ML-r2SCAN gives BaAg4Zn2 (I4/mmm) an ε″ (interband, 1 eV) of 36.3.

ML-r2SCAN predicts that Ta3Nb3Sn2Ge2C2 (I4mm) has an ε″ (interband, 1 eV) of 34.1.

ML-r2SCAN predicts that Zr7V14Co2Si15 (P63/mmc) has an ε″ (interband, 1 eV) of 40.7.

ML-r2SCAN predicts that BaOs5P2 (Immm) has an ε″ (interband, 1 eV) of 29.0.

ML-r2SCAN predicts that Sc3MnNi2 (P4/mmm) has an ε″ (interband, 1 eV) of 23.7.

ML-r2SCAN gives Y2CoRh (Fm-3m) an ε″ (interband, 1 eV) of 28.2.

ML-r2SCAN gives Mg4Rh3Ir2 (C2/m) an ε″ (interband, 1 eV) of 42.0.

ML-r2SCAN predicts that Zn5Cu3Ir2PdPt2 (Pc) has an ε″ (interband, 1 eV) of 38.8.

ML-r2SCAN predicts that NbCr4Al (F-43m) has an ε″ (interband, 1 eV) of 53.0.

ML-r2SCAN gives MgZn4Al2 (R-3m) an ε″ (interband, 1 eV) of 79.

ML-r2SCAN gives Ca5LaNi9 (P31m) an ε″ (interband, 1 eV) of 37.4.

ML-r2SCAN gives Zn15Ga3As3Au2 (Cmcm) an ε″ (interband, 1 eV) of 44.1.

ML-r2SCAN gives GdMgGe2 (P21/m) an ε″ (interband, 1 eV) of 24.6.

ML-r2SCAN predicts that BaIrSn (P-62m) has an ε″ (interband, 1 eV) of 25.5.

ML-r2SCAN gives Sr6CuAu2 (Pnnm) an ε″ (interband, 1 eV) of 29.7.

ML-r2SCAN predicts that Fe2PdCu3 (P4mm) has an ε″ (interband, 1 eV) of 32.4.

ML-r2SCAN gives V2Ni3CuP4 (P-4m2) an ε″ (interband, 1 eV) of 33.5.

ML-r2SCAN gives V6WGe (Amm2) an ε″ (interband, 1 eV) of 51.3.

ML-r2SCAN gives Sr2AuSn (Fm-3m) an ε″ (interband, 1 eV) of 13.6.

ML-r2SCAN gives CeAu3Al7 (R-3c) an ε″ (interband, 1 eV) of 29.7.

ML-r2SCAN gives Ni2AgAl3 (P4/mmm) an ε″ (interband, 1 eV) of 6.9.

ML-r2SCAN predicts that Ba2Pd6ZnAs (R-3m) has an ε″ (interband, 1 eV) of 24.2.

ML-r2SCAN gives Ni6Ga8As (R-3) an ε″ (interband, 1 eV) of 23.3.

ML-r2SCAN predicts that Ca2CuGa2 (P-3) has an ε″ (interband, 1 eV) of 34.2.